According to ML-r2SCAN+rVV10, the (1 1 2) surface of tetragonal ScTe2Zr2 in I4/mmm has a surface formation energy of 1.00 J/m^2.
At the ML-r2SCAN level, trigonal Ag3CaY2 in P-3m1 shows a G-modulus of 24.1 GPa.
At the ML model of a learned potential level, glassy 90.7SiO2-9.3La2O3 (mol%) shows a density (d) of 2.89 g/cm^3.
According to ML-r2SCAN+rVV10, bilayer TaZn2Se3 (remark: this method failed a lab check) has an ideal work of separation of 0.327 J/m^2.
At the ML-r2SCAN with HSE06's shift level, glassy P52S48 (remark: a learned potential made the glass; this method failed a lab check) shows a predicted E_Tauc of 2.30 eV.
According to ML-r2SCAN+rVV10, orthorhombic Hf5MnSb3 in Cmmm has a G-modulus of 57 GPa.
At the ML-r2SCAN with HSE06 band edges level, a LaC2 contact on H-terminated diamond(100) (remark: this method failed a lab check) shows an E_c − E_F at the interface of 3.62 eV.
According to ML-r2SCAN, the (1 0 0) surface of cubic In4Sb5Ti3Tm5 in I-43m has a surface formation energy of 1.00 J/m^2.
According to ML-r2SCAN, Ga2S3 in Cc has an incompressibility of 37.3 GPa.
At the ML-r2SCAN+rVV10 level, Nb(110) on PbWO4(101) (scheelite structure) (remark: this method failed a lab check) shows a work of separation W_sep of 1.36 J/m^2.
According to ML-r2SCAN, monoclinic Al3N4Y in P2/c has an ε(0) of 16.8.
According to ML-r2SCAN, a Pt3Si contact on CdSe(10-10) has an interfacial energy of 0.93 J/m^2.